# Predictions of a model fitted to DFT for real and hypothetical materials (not calculations)

crystal & space group & system & functional & remark & result \\
\hline
Cd7BeTe8 & F-43m, cubic & Te self-interstitial (Te_i) & ML-HSE06 hybrid DFT & further charges may be stable & transition level above valence band (+1/0) 0.29 eV \\
LaGa0.75In0.25O3/La0.5Bi0.5ScO3 heterostructure on a (001) SrTiO3 substrate & - & - & an ML model of a dielectric-dependent hybrid + SOC & this method failed a lab check & electron barrier from the first layer into the second -0.88 eV \\
BaSnAs2 & I-42d, tetragonal & temperature: 300 & ML-r2SCAN+rVV10 & - & mean lattice thermal conductivity with one isotope of each element at 300 K by the Boltzmann equation in r2SCAN 0.68 W/(m K) \\
F-43m BeTe(100) on I41/a BaWO4(112), fit 2 & - & - & ML-r2SCAN+rVV10 & this method failed a lab check & work of separation 1.09 J/m² \\
I4/m Ti5Te4(110) on R-3 MgTiO3(0001) & - & - & ML-r2SCAN+rVV10 with HSE06 band edges & this method failed a lab check & electron barrier 1.09 eV \\
DyZrF7 & P2_1/c, monoclinic & - & ML-r2SCAN meta-GGA & - & bulk modulus 69 GPa \\
face-centered cubic rhodium & - & dilute Co impurity & ML-r2SCAN meta-GGA & - & heat of solution from its element 0.16 eV \\
In0.25Ga0.75As0.4375P0.5625/In0.1875Al0.8125As0.5P0.5 heterostructure on a (001) AlP substrate & - & - & ML-HSE06 + SOC & this method failed a lab check & electron barrier from the first layer into the second -0.37 eV \\
a-Si0.9Hf0.1O2/Si gate stack & - & - & ML-r2SCAN with hybrid band edges & a learned potential made the glass; this method failed a lab check & electron barrier 2.95 eV \\
Si8H14N2S7 & P-1, triclinic & - & ML-r2SCAN+rVV10 & - & mean electron effective mass 1.76 m_e \\
Tl2Sr2US6 & C2/m, monoclinic & Sr vacancy (V_Sr) & ML-DD-RSH-CAM & further charges may be stable & transition level above valence band (0/-1) 0.67 eV \\
Be(0001)/ThH2-type Pt2Si(112) & - & - & ML-r2SCAN+rVV10 & this method failed a lab check & work of separation 3.07 J/m² \\